A fitted model's guesses (not simulated directly):

Ag2HgSiSeO3 in Cm / ML-r²SCANh / static permittivity: 14.0
Ba₈YPuV₃SbO₂₂ in C2, No. 5 / ML-r2SCAN meta-GGA / static permittivity: 20.9
Ac2O(CN2)2 in Cmmm / ML-r²SCAN and HSE06 / static permittivity: 13.5
MgZnSiO₄ in I2₁2₁2₁, No. 24 / ML-r2SCAN meta-GGA / static permittivity: 6.7